# Surrogate-model predictions

[ML-HSE] amorphous Ge46Te31S16Si7 (remark: a learned potential made the glass): estimated band gap excluding tail states = 1.49 eV
[ML-r2SCAN+rVV10 with HSE06 band edges] cubic YMg(111)/trigonal Se(10-10) (remark: this method failed a lab check): electron barrier height = 1.00 eV
[ML-r²SCAN] hexagonal NdLa5Al3 in #193: enthalpy of formation = -0.29 eV/atom
[an ML model of a learned potential] amorphous Se50Te29Si21: density = 3.97 g/cc